Output of a DFT surrogate for known or invented materials (not simulated directly):

With ML-DFT (r2SCAN), we obtain for GaO6Sr2Ta (space group P2_1/c) (remark: without LO-TO splitting) a highest optical phonon frequency at Γ of 852 cm⁻¹.
Calculations on Fe2GeS8Zn3 (space group Pc) with ML-DFT (r2SCAN) (remark: without LO-TO splitting) yield a highest optical phonon frequency at Γ of 399 cm⁻¹.
Calculations on InO8P2Sc (space group I-4m2) with ML-DFT (r2SCAN) (remark: without LO-TO splitting) yield a highest optical phonon frequency at Γ of 1111 cm⁻¹.
Calculations on Ni2O6VY (space group P2_1/c) with ML-DFT (r2SCAN) (remark: without LO-TO splitting) yield a highest optical phonon frequency at Γ of 747 cm⁻¹.
Calculations on BeS (space group P6_3mc) with ML-r2SCANh (remark: without LO-TO splitting) yield a highest optical phonon frequency at Γ of 639 cm⁻¹.
Calculations on AgAs2O8Pd2 (space group Fddd) with ML-DFT (r2SCAN) (remark: without LO-TO splitting) yield a highest optical phonon frequency at Γ of 821 cm⁻¹.
Calculations on GdGeZn (space group P6_3/mmc) with ML-DFT (r2SCAN) (remark: without LO-TO splitting) yield a highest optical phonon frequency at Γ of 222 cm⁻¹.
Calculations on BBe3LiO5 (space group P2_1) with ML-DFT (r2SCAN) (remark: without LO-TO splitting) yield a highest optical phonon frequency at Γ of 1140 cm⁻¹.
Calculations on YBS3 (space group Pnma) with ML-DFT (r2SCAN) (remark: without LO-TO splitting) yield a highest optical phonon frequency at Γ of 886 cm⁻¹.
Calculations on C2Y3 (space group R-3m) with ML-r2SCAN+rVV10 (remark: without LO-TO splitting) yield a highest optical phonon frequency at Γ of 489 cm⁻¹.
Calculations on KMnVO4 (space group Pnma) with ML-r2SCAN+U (remark: without LO-TO splitting) yield a highest optical phonon frequency at Γ of 921 cm⁻¹.
Calculations on P2Rb2Zr (space group Ibam) with ML-r2SCAN+rVV10 (remark: without LO-TO splitting) yield a highest optical phonon frequency at Γ of 381 cm⁻¹.
Calculations on Al3In4O24Rh9 (space group C2/c) with ML-r2SCANh (remark: without LO-TO splitting) yield a highest optical phonon frequency at Γ of 749 cm⁻¹.
Calculations on NiGe(CO3)2 (space group R-3) with ML-r2SCAN+U (remark: without LO-TO splitting) yield a highest optical phonon frequency at Γ of 1424 cm⁻¹.
With ML-DFT (r2SCAN), we obtain for Hf4Si3SnTe16 (space group Amm2) (remark: without LO-TO splitting) a highest optical phonon frequency at Γ of 371 cm⁻¹.
Calculations on La2O2S (space group C2/c) with ML-DFT (r2SCAN) (remark: without LO-TO splitting) yield a highest optical phonon frequency at Γ of 458 cm⁻¹.
Calculations on O24S12Sc4Ti9Y8 (space group P6_3/mmc) with ML-r2SCAN0 (remark: without LO-TO splitting) yield a highest optical phonon frequency at Γ of 865 cm⁻¹.
Calculations on LiMoNbO6 (space group R3) with ML-DFT (r2SCAN) (remark: without LO-TO splitting) yield a highest optical phonon frequency at Γ of 943 cm⁻¹.
With ML-r2SCANh, we obtain for Y13Hf3Zn3P3N18 (space group P1) (remark: without LO-TO splitting) a highest optical phonon frequency at Γ of 832 cm⁻¹.
With ML-r2SCAN+U+rVV10, we obtain for Br9Cs3Rh2 (space group I4) (remark: without LO-TO splitting) a highest optical phonon frequency at Γ of 249 cm⁻¹.
With ML-r2SCAN+rVV10, we obtain for Ca2Cd3Cl14Cs4 (space group Pccm) (remark: without LO-TO splitting) a highest optical phonon frequency at Γ of 308 cm⁻¹.
With ML-DFT (r2SCAN), we obtain for Br2CaOPb (space group P2_1/c) (remark: without LO-TO splitting) a highest optical phonon frequency at Γ of 517 cm⁻¹.
With ML-r2SCAN+rVV10, we obtain for HfSe6Ta2 (space group C2/m) (remark: without LO-TO splitting) a highest optical phonon frequency at Γ of 265 cm⁻¹.
With ML-r2SCAN+U, we obtain for F19O5Ta3V3 (space group P1) (remark: without LO-TO splitting) a highest optical phonon frequency at Γ of 1075 cm⁻¹.
With ML-DFT (r2SCAN), we obtain for Hf3In5 (space group Cmmm) (remark: without LO-TO splitting) a highest optical phonon frequency at Γ of 184 cm⁻¹.
With ML-DFT (r2SCAN), we obtain for AlPd8Pt2 (space group C2/m) (remark: without LO-TO splitting) a highest optical phonon frequency at Γ of 264 cm⁻¹.
Calculations on PdS6Ti2 (space group P-1) with ML-r2SCAN+rVV10 (remark: without LO-TO splitting) yield a highest optical phonon frequency at Γ of 438 cm⁻¹.
With ML-r2SCAN+U, we obtain for CaMg3Rh2S6O2 (space group P1) (remark: without LO-TO splitting) a highest optical phonon frequency at Γ of 634 cm⁻¹.
With ML-r2SCAN+rVV10, we obtain for In3La3S10V3 (space group Cm) (remark: without LO-TO splitting) a highest optical phonon frequency at Γ of 357 cm⁻¹.
Calculations on CaMn3O12Sn4 (space group Im-3) with ML-DFT (r2SCAN) (remark: without LO-TO splitting) yield a highest optical phonon frequency at Γ of 700 cm⁻¹.
With ML-r2SCAN+U, we obtain for Ga2NiO4 (space group Fmmm) (remark: without LO-TO splitting) a highest optical phonon frequency at Γ of 725 cm⁻¹.
Calculations on BiNO4 (space group P-1) with ML-r2SCANh (remark: without LO-TO splitting) yield a highest optical phonon frequency at Γ of 1589 cm⁻¹.